{"formula": "trigonal TlNa5O3", "sg": "No. 164", "case": "(0001) surface plane", "xc": "ML-r2SCAN+U+rVV10", "ionization potential [eV]": 3.4}
{"formula": "tetragonal CaGeN2", "sg": "No. 115", "case": "(112) surface plane", "xc": "ML-r2SCAN+rVV10", "ionization potential [eV]": 4.0}
{"formula": "YTaO4", "sg": "P4/nbm", "case": "(221) surface", "xc": "ML-r2SCAN", "ionization potential [eV]": 7.2}
{"formula": "BiAuO2", "sg": "C2/m", "case": "(20-1) surface", "xc": "ML-r2SCAN", "ionization potential [eV]": 4.5}